Estimated by a model fitted to DFT

With estimated r2SCAN, we obtain for Al migration by the vacancy mechanism in Nb (space group Im-3m) (bcc, on Nb's site, paired with a vacancy of Nb) a migration barrier of 0.99 eV. With ML-r2SCAN, we obtain for the +3 state of mobile interstitial Ga in bixbyite In2O3 a migration energy of 1.02 eV. Calculations on manganese migration by the interstitial mechanism in SiC (space group P63mc) (4H, charge +1) with ML-estimated r2SCAN yield a migration energy of 3.25 eV. With ML-r2SCAN, we obtain for diffusing Ru interstitials [+4] in ZrO2 (space group P42/nmc) (tetragonal) a migration barrier of 2.53 eV. Calculations on interstitial S atoms in charge state +2 in AlN (space group P63mc) (wurtzite) with ML-predicted HSE06 yield a diffusion barrier of 1.74 eV. Calculations on the Cd_Si–V_Si complex in NiSi2 (fluorite-type) with estimated r2SCAN yield a rate-limiting migration barrier of 1.92 eV. Calculations on Ga(Ta) diffusing via V(Ta) in Ta (bcc) with ML-estimated r2SCAN yield a migration energy of 0.94 eV. Calculations on Pd_int^+1 in HfO2 (polar orthorhombic) with surrogate HSE06 yield a migration enthalpy of 1.8 eV. With surrogate r2SCAN, we obtain for Mn on interstitial sites, q = +2 in HfSiO4 (zircon-type) a migration barrier of 0.41 eV. With surrogate r2SCAN, we obtain for W_Ni–V_Ni pair in NiSi (orthorhombic) an energy barrier for diffusion (excluding formation) of 2.58 eV. Calculations on substitutional O on the Te sublattice diffusing with a Te vacancy [+2] in CdTe (zinc-blende) with estimated HSE06 yield a rate-limiting migration barrier of 1.27 eV. Calculations on Ta interstitial in charge state +4 in zinc-blende GaAs with surrogate HSE06 yield a migration barrier of 2.06 eV. With surrogate HSE06, we obtain for C on the N site paired with a N vacancy in charge state 0 in orthorhombic Si2N2O an activation energy for migration of 4.74 eV. Calculations on diffusing Co interstitials carrying total charge +2 in LiTaO3 (space group R3c) (rhombohedral) with surrogate HSE06 yield a migration energy of 1.89 eV. Calculations on the 0 state of mobile interstitial Hf in germanium with surrogate r2SCAN yield a diffusion barrier of 1.77 eV. With estimated r2SCAN, we obtain for the interstitial Mn atom with charge +3 in GeO2 (α-quartz) a migration energy of 0.41 eV. With ML-predicted r2SCAN, we obtain for Cd atom at an interstitial site carrying total charge +2 in GaN (wurtzite) a diffusion barrier of 1 eV. Calculations on the He interstitial carrying total charge +2 in MgO (rock-salt) with ML-predicted r2SCAN yield a hopping barrier for long-range diffusion of 1.01 eV. Calculations on Ca in interstitial configuration [+2] in BN (space group F-43m) (zinc-blende) with ML-predicted r2SCAN yield a kinetic barrier to long-range diffusion of 1.96 eV. With ML-HSE06, we obtain for Se(S) diffusing via V(S) carrying total charge 0 in ZnS (space group F-43m) (zinc-blende) a migration energy of 2.82 eV. Calculations on Te(O) diffusing via V(O) in the +2 charge state in bixbyite Sc2O3 with ML-estimated r2SCAN yield an activation energy for migration of 2.53 eV. Calculations on Co atom at an interstitial site [+2] in GaP (space group F-43m) (zinc-blende) with estimated r2SCAN yield a rate-limiting migration barrier of 0.73 eV. Calculations on interstitial N, q = 0 in CaF2 (fluorite-type) with ML-estimated r2SCAN yield a migration energy of 0.56 eV. Calculations on Re_Si + V_Si complex in TiSi2 (space group Fddd) (C54) with ML-estimated r2SCAN yield a kinetic barrier to long-range diffusion of 2.06 eV. Calculations on the Ta interstitial in the +1 charge state in Al2O3 (space group R-3c) (corundum) with surrogate r2SCAN yield a rate-limiting migration barrier of 2.95 eV. With ML-predicted r2SCAN, we obtain for the interstitial Ge atom, q = 0 in zircon, ZrSiO4 a migration barrier of 0.44 eV. With ML-predicted r2SCAN, we obtain for As_N–V_N pair in charge state -1 in Si3N4 (space group P63/m) (β-phase) a diffusion barrier of 4.85 eV. With ML-estimated HSE06, we obtain for vacancy-assisted Ga on Si sites (with V_Si) in the +1 charge state in Si (space group Fd-3m) (diamond-cubic) a migration barrier of 1.77 eV. Calculations on diffusing Bi interstitials, q = 0 in bulk 2H-WSe2 with surrogate r2SCAN yield an activation energy for migration of 1.3 eV. Calculations on chromium migration by the interstitial mechanism in SiO2 (space group P3221) (α-quartz, charge +1) with ML-predicted r2SCAN yield a migration energy of 0.42 eV. Calculations on Ta_Ga + V_Ga complex [-1] in Ga2O3 (space group C2/m) (β-phase) with ML-r2SCAN yield a migration barrier of 2.71 eV. Calculations on migration of interstitial Mo in ZnSe (space group F-43m) (zinc-blende, charge +2) with estimated r2SCAN yield a migration barrier of 0.95 eV.